Machine-learning estimates, not calculations

ML-HSE06 predicts that the La_Hf substitutional defect paired with the F_i defect at nearest-neighbour distance in monoclinic HfO2 (remark: shallow levels aren't counted) has a CBM-referenced depth of ε(+1/0) of 5.28 eV.
ML-predicted HSE06 predicts that a nearest-neighbor pair of K on the Si site and a Hf_Si substitution in α-quartz SiO2 (remark: shallow levels aren't counted) has a CBM-referenced depth of ε(-2/-3) of 3.68 eV.
ML-predicted HSE06 gives the O_Zr substitutional defect as a nearest neighbour of F at a site normally held by O in monoclinic ZrO2 (remark: shallow levels aren't counted) a ε(+1/0) measured down from the conduction band edge of 2.19 eV.
ML-predicted HSE06 predicts that a nearest-neighbor pair of a molybdenum atom occupying a gallium site and a lithium atom occupying a gallium site in β-Ga2O3 (remark: shallow levels aren't counted) has a charge transition level (-1/-2) below the conduction band minimum of 0.1 eV.
surrogate HSE06 predicts that a single Mn atom replacing Al immediately neighbouring the Cl interstitial in wurtzite AlN (remark: shallow levels aren't counted) has a +1/0 thermodynamic level below the CBM of 3.8 eV.
estimated HSE06 predicts that a single As atom replacing O in the first coordination shell of a single Ti atom replacing Mg in rock-salt MgO (remark: shallow levels aren't counted) has a +5/+4 thermodynamic level below the CBM of 6.12 eV.